Predictions of a model fitted to DFT for possibly hypothetical materials

[ML-r2SCAN with HSE06 band edges] Mg2PN3 [Cmc21, No. 36], S dopant on a N site, at the chemical potential limit most favorable to the defect (remark: further charges may be stable): defect formation energy ΔH_D,q (q = +1, E_F = E_V) = 0.5 eV
[ML-r2SCAN+rVV10 with HSE06 band edges] MgCdSe2 [P3m1], interstitial Se, in the growth that favours it most (remark: further charges may be stable): defect formation energy ΔH_D,q (q = +1, E_F = E_V) = 1.0 eV
[ML-r2SCAN with HSE06 band edges] In3GaO6 [Ia-3, No. 206], H dopant on a Ga site, at the chemical potential limit most favorable to the defect (remark: further charges may be stable): defect formation energy ΔH_D,q (q = +1, E_F = E_V) = 0.0 eV
[ML-r2SCAN with HSE06 band edges] CdZnS2 [Pmc21, No. 26], Ho dopant on a Cd site, at the chemical potential limit most favorable to the defect (remark: further charges may be stable): defect formation energy ΔH_D,q (q = +1, E_F = E_V) = -0.8 eV
[ML-r2SCAN+rVV10 with HSE06 band edges] Ca2HgZnSe4 [I-42m, No. 121], Fe dopant on a Ca site, at the chemical potential limit most favorable to the defect (remark: further charges may be stable): defect formation energy ΔH_D,q (q = +1, E_F = E_V) = -0.6 eV
[ML-r2SCAN+rVV10 with HSE06 band edges] Ag2Ga2Te3Se [C2], F on Se's site, in the growth that favours it most (remark: further charges may be stable): defect formation energy ΔH_D,q (q = +1, E_F = E_V) = 1.2 eV
[ML-r2SCAN with HSE06 band edges] Ba3(BO3)2 [Pnnm, No. 58], Si dopant on a B site, at the chemical potential limit most favorable to the defect (remark: further charges may be stable): defect formation energy ΔH_D,q (q = +1, E_F = E_V) = -1.4 eV
[ML-r2SCAN with HSE06 band edges] C9H9NO2S [P-1, No. 2], O-site vacancy, at the chemical potential limit most favorable to the defect (remark: further charges may be stable): defect formation energy ΔH_D,q (q = +1, E_F = E_V) = 0.6 eV
[ML-r2SCAN with HSE06 band edges] RuAl2 [Fddd], Ge on Al's site, in the growth that favours it most (remark: further charges may be stable): defect formation energy ΔH_D,q (q = +1, E_F = E_V) = 0.2 eV
[ML-r2SCAN with HSE06 band edges] RaAg2Se2 [Pnma, No. 62], Br dopant on a Se site, at the chemical potential limit most favorable to the defect (remark: further charges may be stable): defect formation energy ΔH_D,q (q = +1, E_F = E_V) = 0.3 eV
[ML-r2SCAN with HSE06 band edges] Ti2FePtSb2 [I-42d], S on Sb's site, in the growth that favours it most (remark: further charges may be stable): defect formation energy ΔH_D,q (q = +1, E_F = E_V) = 1.6 eV
[ML-r2SCAN with HSE06 band edges] RaZn(BO3)F [P-6, No. 174], Cl dopant on an O site, at the chemical potential limit most favorable to the defect (remark: further charges may be stable): defect formation energy ΔH_D,q (q = +1, E_F = E_V) = -0.2 eV
[ML-r2SCAN+rVV10 with HSE06 band edges] BaAgTeF [P4/nmm, No. 129], Sr dopant on an Ag site, at the chemical potential limit most favorable to the defect (remark: further charges may be stable): defect formation energy ΔH_D,q (q = +1, E_F = E_V) = 1.4 eV
[ML-r2SCAN+rVV10 with HSE06 band edges] MgSnSbAs [Cc], Li on Mg's site, in the growth that favours it most (remark: further charges may be stable): defect formation energy ΔH_D,q (q = +1, E_F = E_V) = 1.5 eV
[ML-r2SCAN with HSE06 band edges] AlP [F-43m, No. 216], H in an interstitial position, at the chemical potential limit most favorable to the defect (remark: further charges may be stable): defect formation energy ΔH_D,q (q = +1, E_F = E_V) = 0.8 eV
[ML-r2SCAN with HSE06 band edges] Al2SiO5 [Pnma, No. 62], F dopant on an O site, at the chemical potential limit most favorable to the defect (remark: further charges may be stable): defect formation energy ΔH_D,q (q = +1, E_F = E_V) = -3.0 eV